Neural-network predictions for known or invented materials (not first-principles results).

compound & space group & system & method & remark & result \\
\hline
monolayer GeS on IrTe2 & - & - & ML-r2SCAN+rVV10 with HSE06 band edges & this method failed a lab check & Schottky barrier height for electrons 1.69 eV \\
ScBiSe3 & Pnma & neutral Bi vacancy, Bi-rich & ML-r2SCAN+rVV10 & - & defect formation energy 2.99 eV \\
Ca3Ge7O21Th2 & #14 & - & ML-r²SCAN & - & incompressibility 92 GPa \\
La6CoAg2Sb3O18 & C2 & - & ML-r2SCAN+U & - & conduction-band effective mass 0.98 m_0 \\
Ca2MoO8SnZn & #87 & at 300 K & ML-r²SCAN & - & isotopically pure lattice thermal conductivity 2.51 W/mK \\
bismuth nickel sulfide (Bi2Ni2S5) & #2 & - & ML-r2SCAN+rVV10 & - & estimated VBM–CBM gap 0.39 eV \\
intermetallic MnCo2In2(103) surface & #71 & - & ML-r²SCAN & - & surface energy 1.17 J m-2 \\
AlGaN2(10-10) with a ZrNi2Ga overlayer & - & - & ML-r²SCAN & - & γ_int 0.68 J m-2 \\